Learned estimates of DFT results for real and hypothetical materials (not first-principles results).

[ML-r²SCAN+rVV10] In2PTe4 [P4/nnc, no. 126]: vibrational free energy (50 K) = 20.5 meV/atom
[ML-r²SCAN+rVV10] ordered SbSe1.5S0.5 [Pc, no. 7]: vibrational free energy (50 K) = 23.2 meV/atom